AlGaAg<sub>2</sub>S<sub>4</sub> (No. 10) by ML-HSE06 => electronic permittivity 6.97
K solute in hcp Co at 900 K by ML-r²SCAN => free energy of segregation to grain boundaries -1.71 eV
La2Pd5GaO2 (I4/mmm), (001) surface by ML-r²SCAN => work function 3.99 eV
Y<sub>2</sub>Pt<sub>5</sub>Si<sub>5</sub> (No. 47) by ML-r²SCAN => predicted band gap 0.00 eV
TiIr<sub>3</sub>/AlGaN<sub>2</sub>(000-1) contact by ML-r2SCAN with HSE06 band edges (remark: this method failed a lab check) => electron barrier 2.14 eV
Zn<sub>2</sub>Sn<sub>2</sub>AsSb<sub>3</sub> (No. 5), (201)-oriented surface by ML-r²SCAN => surface energy 0.55 J/m²
junction between Al<sub>0.875</sub>Ga<sub>0.125</sub>As<sub>0.5</sub>Sb<sub>0.5</sub> and AlAs<sub>0.0625</sub>Sb<sub>0.9375</sub> on a (001) GaSb substrate by ML-HSE06+SOC (remark: this method failed a lab check) => hole barrier from the first layer into the second -0.09 eV
a-SiO<sub>2</sub>/holmium oxide/a-HfO<sub>2</sub> heterostructure by ML-r²SCAN (remark: a learned potential made the glass; this method failed a lab check; the HfO2 is largely crystalline) => threshold shift -0.340 V
NiSb<sub>7</sub>Br<sub>12</sub> (No. 148), (11-20)-oriented surface, from the bulk band edges by ML-HSE06 => ionization potential 5.61 eV
Fm-3m Rh(100) on Immm RbO(001) by ML-r2SCAN+rVV10 with HSE06 band edges (remark: this method failed a lab check) => electron barrier 2.58 eV
V<sub>2</sub>Co<sub>2</sub>Pd (No. 127), (100)-oriented surface by ML-r²SCAN => surface energy 2.53 J/m²
Mg<sub>2</sub>Co<sub>3</sub>Si (No. 194), (11-24)-oriented surface by ML-r²SCAN => work function 3.94 eV
Li<sub>8</sub>TiGaHg<sub>2</sub>Pt<sub>2</sub> (No. 44) by ML-r²SCAN => plasma energy in r2SCAN 3.41 eV
a-SiYON (25.2 at.% Si, 11.8 at.% Y, 52.9 at.% O and 10.1 at.% N) by ML-r²SCAN (remark: a learned potential made the glass) => formation energy -2.87 eV/atom
monolayer WSi2N4 on Ag(100) by ML-r2SCAN+rVV10 => unrelaxed work of separation 0.43 J/m²
MgHf<sub>2</sub>O<sub>5</sub> (No. 63), F-for-O substitution by ML-r2SCAN with HSE06 band edges (remark: further charges may be stable) => transition level above valence band (0/-1) 5.99 eV
Ge (No. 194), hafnium dissolved at low concentration by ML-r2SCAN+rVV10 => heat of solution from its element 0.80 eV
LaCoInO<sub>5</sub> (No. 148) by ML-r2SCAN+U and HSE06 => static permittivity 21.1
Sc<sub>6</sub>Ge<sub>5</sub> (No. 72) by ML-r²SCAN => plasma energy in r2SCAN 1.65 eV
TlCrIrO<sub>6</sub> (No. 1) by ML-HSE06 => predicted band gap 0.77 eV
Mg2AlSbN4 (Pmn21) by ML-r²SCAN => mean electron mass 0.270 electron masses
Ba4Cu3Ge (Pmm2) by ML-r²SCAN => energy of formation -0.17 eV per atom
SrTa<sub>2</sub>O<sub>6</sub>(100) grown on Nb<sub>2</sub>O<sub>5</sub>(100) by ML-r2SCAN+rVV10 with HSE06 band edges => valence offset (film less substrate) -0.37 eV
amorphous tantalum barium boron oxide (Ba/(Ta+Ba+B) = 0.22, B/(Ta+Ba+B) = 0.09) by ML-r2SCAN+rVV10 (remark: a learned potential made the glass) => Young's modulus 70 GPa
Rh(111) contact to single-layer SnO by ML-r2SCAN+rVV10 with HSE06 band edges (remark: this method failed a lab check) => electron barrier 1.81 eV
Pt2TiAl (I4/mmm), (101) surface by ML-r2SCAN+rVV10 => work function 4.65 eV
Cd2GeSnAs4 (I-4), As vacancy, in the growth that favours it most by ML-r2SCAN+rVV10 with HSE06 band edges (remark: further charges may be stable) => formation energy with Fermi level in mid gap 1.62 eV
HfZr<sub>2</sub>Nb<sub>2</sub>V<sub>3</sub>Fe<sub>2</sub> (No. 99), neutral vacant Zr site, Zr-rich by ML-r²SCAN => defect formation energy 2.88 eV
BeCdSn<sub>2</sub>As<sub>4</sub> (No. 82), Ge-for-As substitution by ML-r2SCAN+rVV10 with HSE06 band edges (remark: further charges may be stable) => transition level above valence band (0/-1) 0.11 eV
Ag(111) on a TeO<sub>2</sub>(100) substrate by ML-r2SCAN+rVV10 (remark: this method failed a lab check) => work of separation 0.41 J/m²
a-AlHfSiON (28.3 at.% Al, 7.7 at.% Hf, 6.8 at.% Si, 28.6 at.% O and 28.6 at.% N) by ML-r2SCAN+rVV10 (remark: a learned potential made the glass) => formation energy -2.27 eV/atom
tetragonal Li2TaNbCu4S8 (P-42m, tetragonal) by ML-rev-vdW-DF2 => predicted band gap 1.64 eV